Surrogate-model predictions (not first-principles results)

According to ML-r2SCAN+rVV10, Rb2GeSe3 (space group No. 12) has a lattice contribution to the thermal conductivity at 300 K (directional average, single isotope per element, r2SCAN + BTE) of 0.48 W/(m·K). According to ML-DFT-r2SCAN, KInMo2O8 (space group C2/c) (at 300 K) has an isotopically pure lattice thermal conductivity of 1.63 W/(m·K). According to ML-DFT-r2SCAN, Rb3(SO4)F (space group I4/mcm) (at 300 K) has an isotopically pure lattice thermal conductivity of 0.74 W/(m·K). According to ML-DFT-r2SCAN, RbH2I3O9 (space group No. 1) (calculated at 300 K) has an isotopically pure lattice thermal conductivity of 0.95 W/(m·K). According to ML-DFT-r2SCAN, HgZn4Te5 (mercury zinc telluride) (space group No. 36) has a lattice contribution to the thermal conductivity at 300 K (directional average, single isotope per element, r2SCAN + BTE) of 2.72 W/(m·K). At the ML-DFT-r2SCAN level, Mn3FeTiN4 (manganese iron titanium nitride) (space group No. 35) shows a lattice contribution to the thermal conductivity at 300 K (directional average, single isotope per element, r2SCAN + BTE) of 15.0 W/(m·K). At the ML-DFT-r2SCAN level, NaNpBr5 (space group C2/c) (at 300 K) shows an isotopically pure lattice thermal conductivity of 0.45 W/(m·K). At the ML-DFT-r2SCAN level, Zn2Ni2Ge2Se2S5 (space group P42/mmc) shows a lattice contribution to the thermal conductivity at 300 K (directional average, single isotope per element, r2SCAN + BTE) of 6.9 W/(m·K).